Estimated by a model fitted to DFT

crystal & functional & remark & work per unit area to separate the interface into two free surfaces [J/m^2] \\
\hline
β-W(111)/Pt$_{2}$Ge$_{3}$(100) & ML-estimated r2SCAN+rVV10 & - & 4.91 \\
KYS$_{2}$(0001)/LaSF(001) & ML-estimated r2SCAN+rVV10 & - & 0.25 \\
K(100)/CaTiO$_{3}$(100) & ML-estimated r2SCAN+rVV10 & this method failed a lab check: work of separation & 0.75 \\
Ge(100)/NaI(100) & ML-estimated r2SCAN+rVV10 & - & 0.34 \\
La$_{4}$Ti$_{3}$O$_{12}$(0001)/ScPO$_{4}$(110) & ML-estimated r2SCAN+rVV10 & - & 1.23 \\
Fm-3m Au(111) on Pm-3m YbPd(111) & ML-estimated r2SCAN+rVV10 & - & 2.68 \\
Ge(111)/triclinic HfZrO$_{4}$(101) [baddeleyite (-101)] & ML-estimated r2SCAN+rVV10 & - & 1.32 \\
P-6m2 MoP(10-10) on R-3c TeO3(01-12) & ML-estimated r2SCAN+rVV10 & this method failed a lab check: work of separation & 2.12 \\